Calculated results with some random noise added

- hexagonal BN, complex of a Mg atom occupying a B lattice site and a vacant N site (Mg_B–Va_N): approximate HSE association energy (energy cost of separating the pair) for (Mg_B–Va_N)^• from Mg_B^× + Va_N^• 3.5 eV
- corundum (Al2O3), complex of a F atom occupying an O lattice site and an Y atom occupying an Al lattice site (F_O–Y_Al): approximate HSE association energy (energy cost of separating the pair) for Fermi level at the valence band maximum -0.35 eV
- rutile GeO2, Al_i diffusion, 3+ charge state: approximate r²SCAN migration energy barrier along the [0 0 1] direction 0.35 eV
- zircon-type ZrSiO4, Co_i diffusion, 1+ charge state, unpaired electrons: 2: approximate HSE (remark: By the program's test, r2SCAN's top is a crossing of two electronic states, and not a smooth saddle) migration energy barrier along the [0 0 1] direction 0.48 eV
- monoclinic HfO2, complex of a Ta atom occupying a Hf lattice site and a Zr atom occupying a Hf lattice site (Ta_Hf–Zr_Hf): approximate HSE association energy (energy cost of separating the pair) for (Ta_Hf–Zr_Hf)^• from Ta_Hf^• + Zr_Hf^× -0.04 eV
- wurtzite ZnO (P63mc), Ag on Zn's site next to Li on Zn's site: approximate HSE (remark: a level of Li_Zn(0) may be missing; Li_Zn probably holds its hole too weakly here) association energy (energy cost of separating the pair) for neutral defects 1.26 eV
- diamond-cubic Ge (Fd-3m), S on Ge's site next to a vacancy of Ge: approximate HSE association energy (energy cost of separating the pair) for (S_Ge–Va_Ge)′′ from S_Ge^× + Va_Ge′′ 2.11 eV
- bixbyite Sc2O3, complex of a Si atom occupying a Sc lattice site and a Zr atom occupying a Sc lattice site (Si_Sc–Zr_Sc): approximate HSE transition level ε(2+/+) measured from the VBM 5.12 eV
- rhombohedral LiTaO3, Zr_i diffusion, 4+ charge state: approximate r²SCAN (remark: The r2SCAN search in the smaller supercell gave a path whose top lies 0.2 eV above this path's highest saddle in that same cell; In r2SCAN the search met a form with two or more host atoms on other elements' sites, 1.7 eV under the path's top) migration barrier in all three dimensions 3.89 eV
- wurtzite GaN (P63mc), Ca on Ga's site next to Cd on Ga's site: approximate HSE association energy (energy cost of separating the pair) for (Ca_Ga–Cd_Ga)′ from Ca_Ga^× + Cd_Ga′ 0.24 eV
- monoclinic ZrO2, complex of a Ti atom occupying a Zr lattice site and an Y atom occupying a Zr lattice site (Ti_Zr–Y_Zr): approximate HSE association energy (energy cost of separating the pair) for neutral defects 0.49 eV
- monoclinic Ga2O3, complex of a Be atom occupying a Ga lattice site and a Li atom occupying a Ga lattice site (Be_Ga–Li_Ga): approximate HSE (remark: the host may rearrange around Be_Ga–Li_Ga(+2)) association energy (energy cost of separating the pair) for Fermi level at the host's own trapped hole's level 0.81 eV
- diamond (C), complex of a substitutional Al impurity and a substitutional N impurity (Al_C–N_C): approximate HSE association energy (energy cost of separating the pair) for neutral defects 5.5 eV
- hexagonal La2O3, complex of a Sr atom occupying a La lattice site and an Y atom occupying a La lattice site (Sr_La–Y_La): approximate HSE association energy (energy cost of separating the pair) for neutral defects 0.77 eV
- wurtzite AlN, vacant Al site (Va_Al): approximate HSE (remark: v_Al can rearrange into a lower defect) transition level ε(0/-) measured from the VBM 1.77 eV
- HfZrO4 (Pc), Sr on Hf's site next to a vacancy of O, an ordered alloy: approximate HSE association energy (energy cost of separating the pair) for (Sr_Hf–Va_O)′ from Sr_Hf′′ + Va_O^• 1.39 eV
- 2H-WSe2, complex of an O atom occupying a Se lattice site and a P atom occupying a Se lattice site (O_Se–P_Se): approximate HSE association energy (energy cost of separating the pair) for (O_Se–P_Se)′ from O_Se^× + P_Se′ -0.41 eV
- zinc-blende GaAs, complex of an In atom occupying a Ga lattice site and a Zn atom occupying a Ga lattice site (In_Ga–Zn_Ga): approximate HSE association energy (energy cost of separating the pair) for neutral defects -0.1 eV
- zinc-blende Si0.5Ge0.5 (F-43m), complex of a P atom occupying a Ge lattice site and a P atom occupying a Si lattice site (P_Ge–P_Si), alloy with ordered site occupancy: approximate HSE (remark: P_Ge–P_Si(+2) can rearrange into a lower defect; P_Ge–P_Si can rearrange into a lower defect; P_Si(+1) can rearrange into a lower defect) association energy (energy cost of separating the pair) for (P_Ge–P_Si)^•• from P_Ge^• + P_Si^• -0.76 eV
- 2H-MoS2 (P63/mmc), Se on S's site next to a vacancy of Mo: approximate HSE association energy (energy cost of separating the pair) for (Se_S–Va_Mo)′′ from Se_S^× + Va_Mo′′ 0.06 eV
- low quartz (SiO2), complex of a S atom occupying an O lattice site and a vacant Si site (S_O–Va_Si): approximate HSE association energy (energy cost of separating the pair) for (S_O–Va_Si)^× from S_O^× + Va_Si^× 6.65 eV
- tetragonal SrTiO3 (I4/mcm), Sc on Ti's site next to Sc on Ti's site: approximate HSE (remark: sensitive to the host's soft mode; the perfect host can distort, which the reference lacks) transition level ε(0/2-) measured from the VBM 0.61 eV
- ZnTe (F-43m), Cl on Te's site next to Cl on Te's site: approximate HSE association energy (energy cost of separating the pair) for (Cl_Te–Cl_Te)^•• from Cl_Te^• + Cl_Te^• -0.34 eV
- diamond cubic Si (Fd-3m), complex of a substitutional B impurity and a lattice vacancy (B_Si–Va_Si): approximate HSE (remark: the host may rearrange around v_Si(-2)) association energy (energy cost of separating the pair) for Fermi level at the conduction band minimum -0.68 eV